Surrogate-model predictions

With estimated r2SCAN, we obtain for Sn on Ca moving with a neighbouring V_Ca in charge state 0 in fluorite CaF2 an activation energy for migration of 2.39 eV.

With surrogate r2SCAN, we obtain for Co atom at an interstitial site with charge 0 in SiC [F-43m] (3C) a hopping barrier for long-range diffusion of 1.59 eV.

Calculations on Lu substituting Ga and migrating via a Ga vacancy, q = -3 in zinc-blende GaAs with ML-r2SCAN yield a migration energy of 2.21 eV.

With ML-HSE06, we obtain for Sn interstitial carrying total charge +4 in Sc2O3 [Ia-3] (bixbyite) an activation energy for migration of 2.13 eV.

Calculations on Ge in interstitial configuration carrying total charge 0 in BeO (wurtzite) with estimated HSE06 yield a migration energy of 1.04 eV.

Calculations on Ge(B) diffusing via V(B) [0] in BAs (zinc-blende) with ML-HSE06 yield a migration energy of 3.78 eV.

With ML-r2SCAN, we obtain for S_O bound to a nearest-neighbour O vacancy, q = -2 in Y2O3 (bixbyite) a diffusion barrier of 2.76 eV.

With estimated r2SCAN, we obtain for As atom at an interstitial site in charge state +1 in SrTiO3 (tetragonal) a hopping barrier for long-range diffusion of 1.14 eV.

Calculations on the +3 state of diffusing In interstitials in zinc-blende ZnSe with surrogate HSE06 yield a migration barrier of 1.28 eV.

Calculations on the -1 state of As_i in SnO (tetragonal) with surrogate r2SCAN yield a hopping barrier for long-range diffusion of 0.96 eV.

With ML-predicted HSE06, we obtain for the +1 state of F(i) in MoS2 (bulk 2H) a migration energy of 1.57 eV.

With ML-predicted HSE06, we obtain for mobile interstitial Ga [+3] in ZrO2 (tetragonal) a migration barrier of 2.05 eV.

With ML-HSE06, we obtain for interstitial Ge diffusion in CdTe [F-43m] (zinc-blende, charge +4) a migration enthalpy of 1.44 eV.

With ML-estimated r2SCAN, we obtain for interstitial Sn atoms in the -2 charge state in zinc-blende AlAs a kinetic barrier to long-range diffusion of 1.1 eV.

With ML-predicted r2SCAN, we obtain for O_int with charge -2 in diamond a migration enthalpy of 2.37 eV.

Calculations on Au atom at an interstitial site in charge state -1 in rutile TiO2 with ML-r2SCAN yield an activation energy for migration of 0.96 eV.

With ML-predicted r2SCAN, we obtain for W on interstitial sites, q = +1 in GaP (zinc-blende) an activation energy for migration of 1.19 eV.

With ML-r2SCAN, we obtain for interstitial C [+2] in HfSiO4 [I41/amd] (zircon-type) an energy barrier for diffusion (excluding formation) of 1.53 eV.

With ML-r2SCAN, we obtain for the +1 state of Mn atom at an interstitial site in Al2O3 [C2/m] (θ-phase) a rate-limiting migration barrier of 0.31 eV.

Calculations on Mn(i) in the +3 charge state in AlN (wurtzite) with ML-estimated HSE06 yield a migration enthalpy of 2.03 eV.

With ML-HSE06, we obtain for interstitial Fe atoms [+3] in LiTaO3 (rhombohedral) a migration enthalpy of 2.27 eV.

With surrogate HSE06, we obtain for In interstitial in the +1 charge state in LaAlO3 [R-3c] (rhombohedral) a kinetic barrier to long-range diffusion of 1.07 eV.

With ML-r2SCAN, we obtain for the -2 state of the S interstitial in crystalline InGaZnO4, with Ga and Zn ordered in rows an energy barrier for diffusion (excluding formation) of 1.13 eV.

Calculations on interstitially diffusing Ca carrying total charge +2 in YOF (rhombohedral) with estimated r2SCAN yield a hopping barrier for long-range diffusion of 1.82 eV.